Rough figures, taken from calculations and perturbed at random

Q: What does approximate HSE06 give for substitutional Ca on the Hf site paired with Lu occupying one Hf site at nearest-neighbour distance in monoclinic HfO2 (remark: the host may rearrange around Ca_Hf–Lu_Hf(-1))?
A: The location of ε(-1/-3) above the valence band edge is 1.69 eV.